Output of a DFT surrogate for real and hypothetical materials (not first-principles results):

| Formula | Space group | Theory | Largest local moment [Bohr magnetons] |
|---|---|---|---|
| nickel cobalt sulfide Ni₂CoS₆ | Pbca | ML-DFT-r2SCAN | 1.3 |